Estimates for ideal, clean interfaces

R-3m B13C2(01-12) on Pm-3m PrHg(100) was studied in surrogate r2SCAN+rVV10, where its interface separation energy equals 3.96 J/m^2. Imm2 Cu2SnTe3(121) on P4/mmm FePt(101) was studied in surrogate r2SCAN+rVV10, where its interface separation energy equals 1.95 J/m^2. Within surrogate r2SCAN+rVV10, tetragonal CuInS2 (110) with an orthorhombic InS (100) overlayer is found to have an interface separation energy of 0.64 J/m^2. hexagonal AlB2 (0001) with a 1T-PtTe2 (0001) overlayer was studied in surrogate r2SCAN+rVV10, where its interface separation energy equals 0.74 J/m^2. Within surrogate r2SCAN+rVV10, cubic C (111) with a TaN (10-10) [P-6m2] overlayer (remark: this method failed a lab check: work of separation) is found to have an interface separation energy of 3.05 J/m^2. orthorhombic SrCaGe (001) with an α-Pa (110) overlayer was studied in surrogate r2SCAN+rVV10 (remark: this method failed a lab check: work of separation), where its interface separation energy equals 1.72 J/m^2. Within surrogate r2SCAN+rVV10, tetragonal TaO2 (101) with a cubic TmAu (111) overlayer is found to have an interface separation energy of 2.28 J/m^2. Within surrogate r2SCAN+rVV10, cubic Si (110) with a cubic Ir (100) overlayer (remark: this method failed a lab check: work of separation) is found to have an interface separation energy of 5.87 J/m^2. Within surrogate r2SCAN+rVV10, cubic Mo3Ga (111) with an orthorhombic PtSi (100) overlayer is found to have an interface separation energy of 4.53 J/m^2. Within surrogate r2SCAN+rVV10, cubic Ar (111) with a rhombohedral Al4C3 (0001) overlayer is found to have an interface separation energy of 0.18 J/m^2. Within surrogate r2SCAN+rVV10, L12 Ni3Si (111) with a fcc Al (111) overlayer is found to have an interface separation energy of 3.46 J/m^2. Within surrogate r2SCAN+rVV10, delafossite PtCoO2 (01-12) with a tetragonal NbP (101) overlayer is found to have an interface separation energy of 2.93 J/m^2.